Surrogate-model predictions for possibly hypothetical materials (not first-principles results)

With ML-r2SCAN, we obtain for the (10-11) surface of AgZnGe (P3212) a surface energy σ of 0.62 J/m².
Calculations on O6 Si1 Zn5 (C2/c, monoclinic) with ML-r2SCAN+U yield a conduction-band effective mass of 0.47 mₑ.
Calculations on K2Ba2Te3 (R-3m) with ML-r2SCAN+rVV10 yield a static dielectric constant κ of 9.0.
With ML-r2SCAN, we obtain for Ba5 Bi1 F21 Mo4 O8 (P1, triclinic) a modulus of rigidity (G) of 21.4 GPa.